Compound & Symmetry & Theory & Remark & Result \\
\hline
Cd6As3ICl2O12 & P-1 & ML-r²SCAN+U & - & specific heat cv at 298 K 0.37 J g⁻¹ K⁻¹ \\
Sc3SiSe2 & Immm & ML-r2SCAN meta-GGA & probably metallic, and in good metals electrons carry most of the heat & theoretical minimum κL 1.0 W m-1 K-1 \\
SnTi2Lu2Sr3O11 & Pmn21 & ML-DFT (PBEsol) & - & cell volume per atom 14 Å³ per atom \\
Ga3Ti6Ba4Ge7C9 & Pm & ML-r2SCAN meta-GGA & - & N(EF) 0.23 per eV per atom \\
Nb2Pd2Y & I4/mmm & ML-r2SCAN meta-GGA & - & elastic stiffness constant C13 106 GPa \\
SrSeO3 & R3c & ML-r2SCAN meta-GGA & - & hole density-of-states effective mass 3.9 m_0 \\
Tl2NaRbCl8 & I-4 & ML-r²SCAN+rVV10 & - & hole density-of-states effective mass 12 m_0 \\
Tl3Cu3V2Se8 & C2 & ML-r2SCAN meta-GGA & - & formation energy with SOC -0.5 eV atom⁻¹ \\